# Output of a DFT surrogate for real and hypothetical materials (not calculations)

ML-DFT-r2SCAN gives orthorhombic Pd5Cu6Bi [#71] an energy of formation of -0.10 eV/atom.

ML-r2SCAN+rVV10 predicts that the tetragonal ordered Ga0.2Al0.8As(120) surface [#82] has an ionization energy of 5.54 eV.

ML-DFT-r2SCAN predicts that monoclinic Zr9Ga2FeSb2As [#8] has a shear modulus of 69 GPa.

ML-r2SCAN+rVV10 predicts that trigonal Er2O2Se(0001)/tetragonal CuGaS2(110) (remark: this method failed a lab check) has a work of separation of 0.77 J/m².

ML-DFT-r2SCAN predicts that the tetragonal CaRh2Ge2(103) surface [#139] has a work function of 4.10 eV.

ML-r2SCAN+rVV10 predicts that orthorhombic ordered BaTe0.75Se0.25 [#47] has a mean electron mass of 0.39 m_e.

ML-DFT-r2SCAN gives the (10-11) surface of Ti2VCu2 [R-3m] a work function of 3.62 eV.

ML-DFT-r2SCAN predicts that the hexagonal LiNi6Si6(11-22) surface [#191] has a work function of 4.54 eV.